Machine-learning estimates for materials that may not exist:

We ran ML-r²SCAN+rVV10 on SrSiN2 [Cmce] and found that its directionally averaged lattice thermal conductivity κl at 300 K for a monoisotopic composition (Peierls–Boltzmann equation, r2SCAN) is 7.9 W/(m K).
We ran ML-r²SCAN+U on Bi2 Fe1 O6 Sc1 [R3] (at T = 300 K) and found that its lattice thermal conductivity κ_pure of isotopically pure material is 2.71 W/(m K).
We ran ML-r²SCAN+U on As2 Mn1 O6 [P42/mnm] (at T = 300 K) and found that its lattice thermal conductivity κ_pure of isotopically pure material is 17.8 W/(m K).
We ran ML-r²SCAN on Al2 S1 Si1 [I-42d] (at T = 300 K) and found that its lattice thermal conductivity κ_pure of isotopically pure material is 22.9 W/(m K).
When As1 Cd1 P1 Sr2 [Cmc21] (at T = 300 K) is calculated with ML-r²SCAN+rVV10, the lattice thermal conductivity κ_pure of isotopically pure material is 2.24 W/(m K).
When Al1 Ga1 Ru1 [Fdd2] is calculated with ML-r²SCAN+rVV10, the directionally averaged lattice thermal conductivity κl at 300 K for a monoisotopic composition (Peierls–Boltzmann equation, r2SCAN) is 11.6 W/(m K).
We ran ML-r²SCAN+rVV10 on Cl5 Fr1 K1 Pr1 [Pc] (at T = 300 K) and found that its lattice thermal conductivity κ_pure of isotopically pure material is 0.45 W/(m K).
When Ac2 Ge1 O9 Ti2 [P-1] is calculated with ML-r²SCAN, the directionally averaged lattice thermal conductivity κl at 300 K for a monoisotopic composition (Peierls–Boltzmann equation, r2SCAN) is 2.33 W/(m K).
We ran ML-r²SCAN+rVV10 on O3 S9 Sb4 Sc3 Tm1 [P-1] (at T = 300 K) and found that its lattice thermal conductivity κ_pure of isotopically pure material is 1.77 W/(m K).
We ran ML-r²SCAN+rVV10 on Cd1 P2 [C2/c] and found that its directionally averaged lattice thermal conductivity κl at 300 K for a monoisotopic composition (Peierls–Boltzmann equation, r2SCAN) is 7.6 W/(m K).
We ran ML-r²SCAN+rVV10 on ordered Sn0.5Si0.5Se [Pm] and found that its directionally averaged lattice thermal conductivity κl at 300 K for a monoisotopic composition (Peierls–Boltzmann equation, r2SCAN) is 2.27 W/(m K).
When Ce6 Hf2 La2 O22 U1 [P-1] (at T = 300 K) is calculated with ML-r²SCAN, the lattice thermal conductivity κ_pure of isotopically pure material is 3.7 W/(m K).